Estimates, from a fitted model

# ML-estimated modulus of compression [GPa]; ML-estimated atomic volume [Å³]
Ca2TiO4 | 139, 12.30
BaPd0.94Lu0.06Si3 | 80, 19.86
Ta2SnC | 205, 15.37
Zr3Te4 | 64, 26.4
CeZnGeAs3 | 67, 23.1
K3HSe | 19.0, 28.0
As1.8P0.2O3 | 21.6, 15.46
LaTaGeO6 | 141, 13.25
PNi5 | 206, 10.87
Rb8SnAs4 (Fd-3m) | 17.8, 39.0
CaFe2Bi2 | 52, 22.3
BaSeV2O9 | 48.2, 14.02
Fe2(SeO4)3 | 47.1, 13.58
RuN2 | 339, 8.64
Co2ZnSn0.6Sb0.4 | 149, 13.84
CCl2 | 8.4, 23.4
CaFe2As1.88P0.12 | 65, 17.04
Ho0.05Ti0.95 | 100, 18.12
Ni2Ir2O7 | 205, 10.16
CaSb2Ge | 41.5, 28.8
S0.02P0.98O | 16.6, 16.34
Yb6WO12 | 162, 12.84
CoH2O5Se | 47.5, 10.68
Ba0.5Sr0.5YbSi4N7 | 170, 11.86